Values estimated by a neural network for real and hypothetical materials.

Within ML-r2SCAN+rVV10 with HSE06 band edges, Fm-3m Al(111) on Fm-3m CaO(100), fit 2 (remark: this method failed a lab check) is found to have a hole Schottky barrier of 3.83 eV.